| Compound | Space group | Method | Average volume per atom [Å3/atom] |
|---|---|---|---|
| Pu2TaPN2 | P4/nmm, no. 129 | ML-DFT-r2SCAN | 16.3 |
| Ba3US6 | Cmc21 | ML-DFT-r2SCAN | 31.9 |
| Mg3Al4C4S | P321 | ML-DFT-r2SCAN | 12.8 |
| LiBiEu2O4 | Pnma | ML-DFT-r2SCAN | 15.6 |
| Mn2ScZrS6 | R3, no. 146 | ML-DFT-r2SCAN | 20.0 |
| ordered YGa0.2Al0.8 | P4/mmm, no. 123 | ML-DFT-r2SCAN | 23.2 |
| Sr6La3Al2Sn2Bi4Pd4 | P-1, no. 2 | ML-DFT-r2SCAN | 30.1 |
| Ba2CaCuGa2F14 | C2/c, no. 15 | ML-r²SCAN+U | 13.5 |